Machine-learning estimates, not calculations

We ran ML-predicted r2SCAN+rVV10 on SrS(100)/Ba₂BiSbO₆(01-12) and found that its work of interfacial separation is 0.72 J m-2.

We ran ML-predicted r2SCAN+rVV10 on BaBiO₃(10-1)/CuAlTe₂(001) and found that its work of interfacial separation is 1.04 J m-2.